Surrogate-model predictions

At the estimated r²SCAN+rVV10 level, a B27-TiB(101)/ZrSi2-type HfGe2(010) stack shows an ideal work of separation (W_sep) of 3.9 J/m^2.